Estimates for ideal, clean interfaces

I4/mmm Sr4As2O(001) on R-3m KPrTe2(10-14) | ML-predicted r2SCAN+rVV10 | work of separation 0.82 J/m²
Fd-3m C(111) on P4/nmm NaMgAs(001) | ML-predicted r2SCAN+rVV10 | work of separation 0.77 J/m²